Properties predicted by machine learning for known or invented materials (not simulated directly):

* monoclinic CuZnF4 in P21/c, monoclinic: ML-r²SCAN+U zero point energy 48.8 meV/atom
* orthorhombic Ru6CuMg17HfY6 in Amm2, orthorhombic: ML-DFT-r2SCAN zero point energy 32.5 meV/atom
* RuFe6Ge6 in P6/mmm: ML-DFT-r2SCAN zero point energy 34.6 meV/atom
* trigonal SnGaRbF6 in P3, trigonal: ML-DFT-r2SCAN zero point energy 42.6 meV/atom
* triclinic V2AlScO6 in P1, triclinic: ML-r²SCAN+U zero point energy 75 meV/atom
* EuWTeO6 in P-31c: ML-DFT-r2SCAN zero point energy 61.2 meV/atom
* orthorhombic RuPtCl6 in Fdd2, orthorhombic: ML-r²SCAN+U+rVV10 zero point energy 38.4 meV/atom
* CeIrSb2 in Cmcm: ML-DFT-r2SCAN zero point energy 21.2 meV/atom
* orthorhombic V2TiC3 in Immm, orthorhombic: ML-DFT-r2SCAN zero point energy 81 meV/atom
* Na3CuAs3 in C2/m: ML-DFT-r2SCAN zero point energy 26.1 meV/atom
* rhombohedral Co4Pr3SiC3 in R3m, rhombohedral: ML-DFT-r2SCAN zero point energy 53.5 meV/atom
* monoclinic Sc6As3P2Se in C2/m, monoclinic: ML-DFT-r2SCAN zero point energy 38.0 meV/atom
* hexagonal PdMgHf in P-62m, hexagonal: ML-DFT-r2SCAN zero point energy 28.5 meV/atom
* monoclinic TlC4O2N2H3S in C2/m, monoclinic: ML-DFT-r2SCAN zero point energy 162 meV/atom
* triclinic Sn5La10Se6S9O10 in P1, triclinic: ML-r²SCAN+U zero point energy 39.4 meV/atom
* orthorhombic PaBiBa4O8 in Cmmm, orthorhombic: ML-r²SCAN+U zero point energy 40.0 meV/atom
* triclinic VSrSe3 in P-1, triclinic: ML-r²SCAN+U zero point energy 26.2 meV/atom
* tetragonal InCoLiF6 in P42nm, tetragonal: ML-r²SCAN+U zero point energy 50.4 meV/atom
* hexagonal Co3WYB in P6/mmm, hexagonal: ML-DFT-r2SCAN zero point energy 44.8 meV/atom
* BaSn4(VO4)6 in R-3: ML-DFT-r2SCAN zero point energy 75 meV/atom
* orthorhombic PaAgSrS4 in Imma, orthorhombic: ML-r²SCAN+rVV10 zero point energy 31.1 meV/atom
* WO(SO4) in P-1: ML-r²SCAN+U zero point energy 90 meV/atom
* monoclinic RuBiNbAmCa2O10 in P21/c, monoclinic: ML-DFT-r2SCAN zero point energy 57.1 meV/atom
* cubic Mg7Pt3 in Im-3m, cubic: ML-DFT-r2SCAN zero point energy 34.0 meV/atom
* rhombohedral CuLiS in R-3m, rhombohedral: ML-r²SCAN+rVV10 zero point energy 42.1 meV/atom
* monoclinic Hg2TiO9V2 in Cc, monoclinic: ML-DFT-r2SCAN zero point energy 66.1 meV/atom
* orthorhombic NbP in Pnma, orthorhombic: ML-DFT-r2SCAN zero point energy 47.7 meV/atom
* In2Bi3SeBr4F9 in C2/c: ML-r²SCAN+rVV10 zero point energy 34.5 meV/atom
* trigonal Sc6O in P-31c, trigonal: ML-DFT-r2SCAN zero point energy 38.8 meV/atom
* orthorhombic Be2PN3 in Cmc21, orthorhombic: ML-DFT-r2SCAN zero point energy 123 meV/atom
* monoclinic Cr3Sm2O12 in C2/c, monoclinic: ML-DFT-r2SCAN zero point energy 75 meV/atom
* Ba7Cr(AlO3)6 in P-1: ML-r²SCAN+U zero point energy 66.0 meV/atom